Calculated results with some random noise added

Sc occupying one Hf site as a nearest neighbour of W occupying one Hf site in monoclinic HfO2 was studied in approximate HSE06, where its E(+2/+1) − E_VBM equals -0.41 eV.
Within approximate HSE06, Hf substituting for Al with a single O vacancy as its nearest neighbour in θ-Al2O3 in C2/m (remark: Hf_Al–v_O(+3) has rearranged away from the named sites) is found to have a transition level below conduction band (+3/+1) of 3.63 eV.
A Si_C substitution in 4H-SiC was studied in approximate HSE06, where its ε(+1/0) above the valence band maximum equals 0.32 eV.
N_O with a neighbouring V_O in the +1 charge state in ZrO2 (monoclinic) was studied in approximate r2SCAN, where its migration barrier (within the (1 0 0) plane) equals 2.02 eV.
S on O's site next to S on O's site in monoclinic Ga2O3 was studied in approximate HSE06 (remark: S_O–S_O(+4) may not be converged; the host may rearrange around S_O–S_O(+4)), where its binding energy of the +4 complex equals -0.18 eV.
Within approximate HSE06, lanthanum replacing a zirconium atom paired with a H_i interstitial in Hf0.5Zr0.5O2 in hafnia's polar orthorhombic form, with Hf and Zr in alternate (001) planes is found to have a binding energy (positive if they attract) (La_Zr(0) + H_i(+1) → La_Zr–H_i(+1)) of 0.08 eV.
A single Sb atom replacing Si and Te on the Si sublattice on neighbouring sites in diamond cubic Si in Fd-3m was studied in approximate HSE06, where its neutral-state association energy equals 0.04 eV.